Estimates, from a fitted model

compound | ML-estimated atomic volume [Å³]
Eu3PO3, 18.48
In3NiO, 17.86
K2EuSiO4, 16.43
YNi3B2, 11.38
Ba2Mn2S2F2O, 18.74
CsAl10, 21.1
Si5H8I4, 22.1
B6Sb2Pd21, 13.24
TbBNi0.24Pd2.76, 14.26
N3Ge2 [P4/mbm], 11.51
Mg7In3N2, 17.68
TlGdO2, 17.53
Cl0.95F0.05 [Cmce], 27.7
CaAlCuP2O9, 12.13
GeAgInO4, 13.82
K2MnS2O8, 14.05
Nd2PdBr8, 30.5
CsGa(NH2)4, 11.24
H4Ge6BrAgO, 18.58
NiSr2F6, 13.64
SrAl2Ga2, 21.3
Cd0.97Cu0.03O, 13.00
K2Ge12H6N18O, 12.34
NI3O4F10, 15.34